Estimated by a model fitted to DFT

At the ML-HSE06 level, the +3 state of interstitially diffusing Re in rock-salt MgO shows a rate-limiting migration barrier of 1.9 eV.

At the ML-predicted HSE06 level, the nearest-neighbour configuration of an extra Fe atom between lattice sites and a single Ga atom replacing O in quartz-type GeO2 (remark: shallow levels aren't counted) shows a transition level above valence band (0/-1) of 4.74 eV.

At the ML-predicted HSE06 level, Cr on interstitial sites carrying total charge +2 in TiO2 (I41/amd) (anatase) shows a migration barrier of 1.12 eV.

According to surrogate HSE06, La on In's site next to Ti on In's site in c-In2O3 (remark: shallow levels aren't counted) has a +2/+1 transition level relative to the CBM (downward) of 2.42 eV.